Compound  Theory  Ideal work of separation (unrelaxed) [J m⁻²]
1L BiOBr on a Sb(01-12) electrode  ML-r²SCAN+rVV10  0.27